A fitted model's guesses for known or invented materials (not first-principles results).

According to ML-hybrid DFT (HSE06), In4Cs7Si2HSe14(11-1) [Cm] (from the bulk band edges) has an ionization energy of 5.00 eV.
According to ML-hybrid DFT (HSE06), Y2NBr3(001) [C2/m] (from the bulk band edges) has an ionization energy of 6.97 eV.
According to ML-hybrid DFT (HSE06), the (041) surface of BaDy2S4 [Cmcm] (from the bulk band edges) (remark: 4f levels left out) has an ionization energy of 6.28 eV.
According to ML-hybrid DFT (HSE06), ordered Mg0.8Cd0.2O(20-1) [C2/m] (from the bulk band edges) has an ionization energy of 5.77 eV.
At the ML-hybrid DFT (HSE06) level, the (100) surface of Hf2TaO6 [P42/mnm] (from the bulk band edges) shows an ionization energy of 4.73 eV.
According to ML-hybrid DFT (HSE06), the (331) surface of SrF2 [Fm-3m] (from the bulk band edges) has an ionization energy of 8.74 eV.
According to ML-hybrid DFT (HSE06), Hf2S5(001) [C2/m] (from the bulk band edges) has an ionization energy of 6.65 eV.
At the ML-r2SCAN+rVV10 level, ZnBa2AsP(10-1) [P21/m] (from the bulk band edges) shows an ionization energy of 3.15 eV.
According to ML-hybrid DFT (HSE06), TiSr2O4(001) [Cmce] (from the bulk band edges) has an ionization energy of 5.63 eV.
According to ML-hybrid DFT (HSE06), the (010) surface of LiCl·H2O [Cmcm] (from the bulk band edges) has an ionization energy of 7.95 eV.
According to ML-r2SCAN+U, Al2Ga2Fe2Ba3O12(001) [P21] (from the bulk band edges) has an ionization energy of 5.92 eV.
According to ML-hybrid DFT (HSE06), K3LaSb2O8(100) [P21] (from the bulk band edges) has an ionization energy of 5.69 eV.
According to ML-r2SCAN+rVV10, the (100) surface of Ba2GeTe2Se2 [Pnnm] (from the bulk band edges) has an ionization energy of 4.89 eV.
According to ML-DFT (r2SCAN), TaRb2OF5(011) [Imm2] (from the bulk band edges) has an ionization energy of 6.85 eV.
At the ML-hybrid DFT (HSE06) level, alpha-La2S3(101) (from the bulk band edges) shows an ionization energy of 5.47 eV.
At the ML-DFT (r2SCAN) level, WSi2P4(0001) [P63/mmc] (from the bulk band edges) shows an ionization energy of 5.25 eV.
At the ML-DFT (r2SCAN) level, Mg2As2O7(001) [C2/m] (from the bulk band edges) shows an ionization energy of 8.65 eV.
At the ML-hybrid DFT (HSE06) level, MgBaGe(001) [Pnma] (from the bulk band edges) shows an ionization energy of 1.85 eV.
At the ML-hybrid DFT (HSE06) level, Mg3SeBr7(11-1) [P2/c] (from the bulk band edges) shows an ionization energy of 7.28 eV.
At the ML-hybrid DFT (HSE06) level, BaRb2Te5(411) [I4/mcm] (from the bulk band edges) shows an ionization energy of 4.17 eV.
According to ML-DFT (r2SCAN), PtSrMn2O6(40-1) [C2/m] (from the bulk band edges) has an ionization energy of 5.23 eV.
At the ML-hybrid DFT (HSE06) level, C13H12ClNO2(1-10) [P-1] (from the bulk band edges) shows an ionization energy of 5.86 eV.
According to ML-hybrid DFT (HSE06), GaAl7La8C8O8(001) [P-1] (from the bulk band edges) has an ionization energy of 3.40 eV.
At the ML-hybrid DFT (HSE06) level, CaK4Br6(10-11) [R-3c] (from the bulk band edges) shows an ionization energy of 6.77 eV.